Formula; Symmetry; Case; Method; Ionization potential (IP) [eV]
orthorhombic CsCuO2 (cesium copper oxide); No. 63; (100) surface, from the bulk band edges; ML-HSE06; 5.10
orthorhombic MgCd2Se3 (magnesium cadmium selenide); No. 44; (100) surface, from the bulk band edges; ML-HSE06; 6.51
(11-20) hexagonal Gd(OH)3 surface; -; from the bulk band edges; ML-r2SCAN; 5.73
CaCN2; R-3m; (01-12) surface, from the bulk band edges; ML-HSE06; 5.51